Estimated by a model fitted to DFT

ML-r2SCAN+rVV10 gives rhombohedral PtTe(0001) on a cubic boron arsenide (111)B substrate (remark: this method failed a lab check: work of separation) a work of separation W_sep of 1 J/m².
ML-r2SCAN+rVV10 gives cubic yttrium dihydride (110) on a hexagonal chromium disilicide (101̄0) substrate (remark: this method failed a lab check: work of separation) a work of separation W_sep of 2.5 J/m².
ML-r2SCAN+rVV10 gives tetragonal molybdenum disilicide (101) on a hexagonal beryllium oxide (112̄0) substrate (remark: this method failed a lab check: work of separation) a work of separation W_sep of 0.5 J/m².
ML-r2SCAN+rVV10 predicts that tetragonal molybdenum disilicide (001) on a rhombohedral RbLaSe₂(0001) substrate (remark: this method failed a lab check: work of separation) has a work of separation W_sep of 0.3 J/m².
ML-r2SCAN+rVV10 predicts that cubic iridium(110) on a hexagonal close-packed lutetium(101̄1) substrate has a work of separation W_sep of 5.6 J/m².
ML-r2SCAN+rVV10 gives P63/mcm Sc5Ge3(0001) on P-3m1 HfTe2(0001) a work of separation W_sep of 1.4 J/m².
ML-r2SCAN+rVV10 predicts that cadmium(0001) in contact with magnesium fluoride (101) (remark: this method failed a lab check: a work of adhesion's change between two substrates) has a work of separation W_sep of 0.3 J/m².
ML-r2SCAN+rVV10 predicts that I4/mmm Sr4P2O(101) on Fd-3m C(111) has a work of separation W_sep of 1.8 J/m².
ML-r2SCAN+rVV10 predicts that Pnma Ca2GeO4(010) on Pnnm RuP2(001) has a work of separation W_sep of 1.4 J/m².
ML-r2SCAN+rVV10 gives orthorhombic palladium monosilicide (101) on a tetragonal rubidium tetrafluoroaluminate (100) substrate (remark: this method failed a lab check: work of separation) a work of separation W_sep of 0.4 J/m².
ML-r2SCAN+rVV10 predicts that fcc copper(110) on a bct indium(001) substrate has a work of separation W_sep of 2.3 J/m².
ML-r2SCAN+rVV10 gives cubic LuRh₂(111) on an orthorhombic tetraindium tritelluride (010) substrate (remark: this method failed a lab check: work of separation) a work of separation W_sep of 1.3 J/m².
ML-r2SCAN+rVV10 gives hexagonal La₁₀Si₈O₃(101̄0) on a tetragonal zinc fluoride (101) substrate (remark: this method failed a lab check: work of separation) a work of separation W_sep of 1.4 J/m².
ML-r2SCAN+rVV10 predicts that cubic germanium telluride (110) on a cubic iron monosilicide (110) substrate has a work of separation W_sep of 2 J/m².
ML-r2SCAN+rVV10 gives silica(101) (I4̄2d) on a rhombohedral yttrium oxyfluoride (0001) substrate a work of separation W_sep of 1.7 J/m².
ML-r2SCAN+rVV10 gives β-Co(110) on a tetragonal tin monoxide (001) substrate (remark: this method failed a lab check: work of separation) a work of separation W_sep of 1.5 J/m².
ML-r2SCAN+rVV10 gives nickel monoaluminide (110) in contact with TaN-terminated ε-TaN-type tantalum nitride (0001) (remark: this method has passed no lab check, and failed one on pairs that react) a work of separation W_sep of 2.2 J/m².
ML-r2SCAN+rVV10 gives Cmcm CaTi2O4(001) on I4/m Zr5Te4(110) a work of separation W_sep of 0.9 J/m².
ML-r2SCAN+rVV10 predicts that cubic nickel monoaluminide (110) on a cubic silicon(110) substrate (remark: this method failed a lab check: work of separation) has a work of separation W_sep of 2.7 J/m².
ML-r2SCAN+rVV10 gives P63mc PbI2(0001) [4H polytype] on Cmcm La3TaO7(110) a work of separation W_sep of 0.4 J/m².
ML-r2SCAN+rVV10 gives Pm-3m YPt3(111) on P63/m Ba4Ta2O9(0001) (remark: this method failed a lab check: work of separation) a work of separation W_sep of 1.2 J/m².
ML-r2SCAN+rVV10 predicts that R-3c Zr3O(0001) on P63/mmc Ta2AlC(0001) has a work of separation W_sep of 4.8 J/m².
ML-r2SCAN+rVV10 gives Fm-3m Fe3Si(110) on F-43m SiGe(110) (remark: this method failed a lab check: work of separation) a work of separation W_sep of 2.7 J/m².
ML-r2SCAN+rVV10 predicts that rhenium(0001) in contact with titanium carbide (001) (remark: this method has passed no lab check, and failed one on pairs that react) has a work of separation W_sep of 4 J/m².